Surrogate-model predictions

1. film of Ti$_{4}$O$_{5}$ (101) on Ti$_{5}$Te$_{4}$ (100): estimated r2SCAN+rVV10 separation work 1.33 J/m²
2. film of RuGa$_{2}$ (001) on ZnSe (111)A: estimated r2SCAN+rVV10 separation work 1.05 J/m²